Q: What does ML-r2SCAN give for cubic RhLiCs₂F₆ (Fm3̄m, cubic)?
A: The effective mass of a hole (m*_h) is 19 mₑ.

Q: What does ML-r2SCAN give for PrVO4 (I41/a)?
A: The effective mass of a hole (m*_h) is 3.2 mₑ.

Q: What does ML-r2SCAN+rVV10 give for monoclinic C₈H₁₄O₆ (P2₁, monoclinic)?
A: The effective mass of a hole (m*_h) is 9 mₑ.

Task: estimate the ML-r2SCAN+rVV10 result for triclinic C₁₄H₁₇ClN₂OS₂ (P1̄, triclinic).
Answer: effective mass of a hole (m*_h) 9 mₑ